Formula, Symmetry, Method, Vibrational free energy (298 K) [meV/atom]
NaSbO3 (sodium antimonate), Fd-3m, ML-DFT (r2SCAN), 41
Dy2CuB4O10, P2_1/c, ML-DFT (r2SCAN), 86
GaSn, P6/mmm, ML-DFT (r2SCAN), -62
DyOCl (dysprosium oxychloride), P2_1/c, ML-DFT (r2SCAN), 3
ordered ZnSe0.75S0.25, I-42m, ML-DFT (r2SCAN), -24
Nb4Ni2C, Fd-3m, ML-DFT (r2SCAN), 5
Ca2TiO4, Fd-3m, ML-r2SCAN+U, 42
V2CuGe4, Cmcm, ML-DFT (r2SCAN), -9
Ba2Ni2P2Te2O13, C2/c, ML-DFT (r2SCAN), 42
Mn2Ge5, P4/mbm, ML-DFT (r2SCAN), -26
BaSiS3, P2_12_12_1, ML-DFT (r2SCAN), -6
CdIr2Se4, Fd-3m, ML-DFT (r2SCAN), -23